Estimated by a model fitted to DFT

compound	symmetry	case	theory	remark	result
monoclinic HfO2	P21/c	single S atom replacing O and As occupying one Hf site side by side	ML-HSE06	shallow levels aren't counted	-1/-3 thermodynamic level (from VBM) 4.78 eV
tetragonal SrTiO3	I4/mcm	substitutional molybdenum on the strontium sublattice beside barium on the titanium site	estimated HSE06	shallow levels aren't counted	+3/+2 charge-state transition energy above the VBM 1.11 eV